Estimates, from a fitted model

Each compound, then its ML-estimated bulk modulus B [GPa]
FeGa2.38Al0.62: 102
Ge0.94Pb0.06: 72
CdCF3: 44.0
Zn3Mo3C: 200
Sc4Ge6Ir7: 195
PrMgGe: 62
Zr2Dy2O7: 169
Al2Te2Se (R-3m, no. 166): 28.7
N2Au: 44.4
Cr(IO3)2: 40.7
NiBr: 26.5
Al0.49Fe0.51O2H: 149
HfIn2O5 (P21/c, no. 14): 183
GeH2I2O: 10.2
SrCdHBr3: 23.0
GaAlTe3: 30.2